Surrogate-model predictions

crystal  space group  system  theory  remark  result
m-HfO$_{2}$  -  Zr at the Hf position paired with Te at the O position  ML-predicted hybrid DFT (HSE06)  shallow levels aren't counted  trap level E$_{t}$ − E$_{v}$ (+6/+4) 0.89 eV
TiN  Fm-3m  I migration by the vacancy mechanism, rock-salt, on N's site, paired with a vacancy of N  ML-DFT (r2SCAN)  -  migration barrier 3.84 eV
B4 ZnO  -  C interstitial defect paired with Si at the O position  ML-predicted hybrid DFT (HSE06)  -  binding energy of the complex (energy cost of separating the pair) for Si$_\text{O}^{0}$ + C$_\text{i}^{+2}$ -> (Si$_\text{O}$-C$_\text{i}$)$^{+2}$ 1.9 eV
beta-Ga$_{2}$O$_{3}$  C2/m, No. 12  O interstitial paired with Li at the Ga position  surrogate hybrid DFT (HSE06)  -  binding energy of the complex (energy cost of separating the pair) for Li$_\text{Ga}^{-1}$ + O$_\text{i}^{+1}$ -> (Li$_\text{Ga}$-O$_\text{i}$)$^{0}$ 1.99 eV
4H-SiC  P63mc  P on Si's site next to interstitial vanadium (V, which isn't a vacancy)  ML-estimated hybrid DFT (HSE06)  shallow levels aren't counted  trap level E$_{t}$ − E$_{v}$ (+3/+2) 0.8 eV
tetragonal SrTiO3  I4/mcm  Mn on Ti's site next to N on O's site  surrogate hybrid DFT (HSE06)  -  binding energy of the complex (energy cost of separating the pair) for neutral pair from neutral constituents 0.4 eV
zinc-blende ZnS  -  migration of the Sr$_\text{Zn}$–V$_\text{Zn}$ pair, charge state -2  estimated DFT (r2SCAN)  -  migration barrier 1.87 eV
2H-WS$_{2}$  P6$_{3}$/mmc, No. 194  Cu interstitial defect paired with F at the S position  ML-predicted hybrid DFT (HSE06)  -  binding energy of the complex (energy cost of separating the pair) for F$_\text{S}^{0}$ + Cu$_\text{i}^{+1}$ -> (F$_\text{S}$-Cu$_\text{i}$)$^{+1}$ 0.22 eV